Calculated results with some random noise added

At the approximate hybrid DFT (HSE06) level, the C_Si-B_Si associate in Si shows a pairing energy (energy released on pairing) for neutral defects of -0.55 eV.
At the approximate hybrid DFT (HSE06) level, the Ti_Mg-Al_Mg associate in MgO shows a pairing energy (energy released on pairing) for EF at the VBM of -0.87 eV.
According to approximate hybrid DFT (HSE06), the V_N-C_Ga associate in GaN (remark: C_Ga–v_N can rearrange into a lower defect) has a pairing energy (energy released on pairing) for C_Ga[+1] + V_N[0] ⇌ (C_Ga–V_N)[+1] of 1.67 eV.
According to approximate hybrid DFT (HSE06), the Si_Hf-F_O associate in polar orthorhombic HfO2 [Pca2_1, orthorhombic] has a pairing energy (energy released on pairing) for F_O[+1] + Si_Hf[−2] ⇌ (F_O–Si_Hf)[−1] of 0.99 eV.